Machine-learning estimates, not calculations

crystal  method  separation work [J/m2]
MoSi2 (110) deposited on AuSn (0001)  estimated r2SCAN+rVV10  2.8